Machine-learning estimates, not calculations

| Formula | Space group | System | Method | Remark | Result |
|---|---|---|---|---|---|
| α-alumina | - | Sn–P complex (Sn_Al–P_Al) | ML-estimated HSE06 hybrid DFT | shallow levels aren't counted | (-1/-3) defect level above the top of the valence band 6.33 eV |
| hafnium oxide | Pca21, orthorhombic | defect pair of a vanadium interstitial defect and N at the O position | ML-HSE06 hybrid DFT | - | binding energy Eb (positive if bound) for N_O^••• + vanadium_i^••• -> (N_O–vanadium_i)^•••••• -0.91 eV |
| anatase titanium dioxide | I41/amd, tetragonal | Ca–Ca complex (Ca_Ti–Ca_Ti) | ML-HSE06 hybrid DFT | shallow levels aren't counted | (-2/-4) defect level below the bottom of the conduction band 2.04 eV |
| α-quartz silica | - | Fe–Be complex (Fe_Si–Be_Si) | surrogate HSE06 hybrid DFT | - | binding energy Eb (positive if bound) for Be_Si′ + Fe_Si′ -> (Be_Si–Fe_Si)′′ 0.15 eV |
| zinc blende boron arsenide | F-43m, cubic | Sr_i migration, q = +2 | ML-predicted r2SCAN meta-GGA | - | migration barrier 1.96 eV |
| IGZO | P2/m, monoclinic | vacancy–Ag complex (V_Zn–Ag_In), an ordered alloy | ML-HSE06 hybrid DFT | shallow levels aren't counted | acceptor ionization energy (0/-1) 1.42 eV |
| diamond cubic Si | Fd-3m | Pt on Si's site next to interstitial vanadium (V, which isn't a vacancy) | estimated HSE06 hybrid DFT | - | binding energy Eb (positive if bound) for EF at the CBM 1.54 eV |
| 4H-silicon carbide | - | defect pair of a vanadium interstitial defect and a F interstitial defect | ML-predicted HSE06 hybrid DFT | shallow levels aren't counted | (+2/+1) defect level below the bottom of the conduction band 2.12 eV |